1. Ba4As2O(001) on top of BaO(100): ML-r²SCAN+rVV10 with HSE06 band edges valence band lineup (Ba4As2O measured from BaO) 1.90 eV
2. RbNdSe2(0001) on top of SnF3(111): ML-r²SCAN+rVV10 with HSE06 band edges (remark: 4f levels left out) valence band lineup (RbNdSe2 measured from SnF3) 2.18 eV
3. SrZn2As2(10-11) on top of CuGaSe2(101), fit 2: ML-r²SCAN+rVV10 with HSE06 band edges valence band lineup (SrZn2As2 measured from CuGaSe2) 1.02 eV
4. KAuO2(010) on top of RbBr(110), fit 2: ML-r²SCAN+rVV10 with HSE06 band edges valence band lineup (KAuO2 measured from RbBr) 1.82 eV
5. RuSe2(100) on top of AlAs(110): ML-r²SCAN+rVV10 with HSE06 band edges valence band lineup (RuSe2 measured from AlAs) -0.40 eV
6. Fm-3m BaO(100) on F-43m NbFeSb(110): ML-r²SCAN+rVV10 with HSE06 band edges valence band lineup (BaO measured from NbFeSb) -2.30 eV
7. F-43m AlAs(110) on P6222 CrSi2(10-10): ML-r²SCAN+rVV10 with HSE06 band edges valence band lineup (AlAs measured from CrSi2) -0.64 eV
8. Cs2TeCl6(111) on top of CuGaSe2(110): ML-r²SCAN+rVV10 with HSE06 band edges valence band lineup (Cs2TeCl6 measured from CuGaSe2) -2.00 eV
9. MgCl2(0001) on top of trigonal La2O3(0001): ML-r²SCAN+rVV10 with HSE06 band edges valence band lineup (MgCl2 measured from La2O3) -2.89 eV
10. RbI(100) on top of PbSe(100): ML-r²SCAN+rVV10 with HSE06 band edges valence band lineup (RbI measured from PbSe) -1.95 eV
11. Cmcm Gd3NbO7(010) on F-43m InP(110): ML-r²SCAN+rVV10 with HSE06 band edges (remark: 4f levels left out) valence band lineup (Gd3NbO7 measured from InP) -1.53 eV
12. HgF2(111) on top of KCl(110): ML-r²SCAN+rVV10 with HSE06 band edges valence band lineup (HgF2 measured from KCl) -0.53 eV
13. SrZnO2(100) on top of YF3(101): ML-r²SCAN+rVV10 with HSE06 band edges valence band lineup (SrZnO2 measured from YF3) 4.72 eV
14. C2/c BiO2(100) on P4mm BaTiO3(110): ML-r²SCAN+rVV10 with HSE06 band edges valence band lineup (BiO2 measured from BaTiO3) 0.18 eV
15. CuBS2(110) on top of CuGaS2(110), fit 2: ML-r²SCAN+rVV10 with HSE06 band edges valence band lineup (CuBS2 measured from CuGaS2) -0.18 eV
16. Ca3BiN(110) on top of AlP(110): ML-r²SCAN+rVV10 with HSE06 band edges valence band lineup (Ca3BiN measured from AlP) 2.26 eV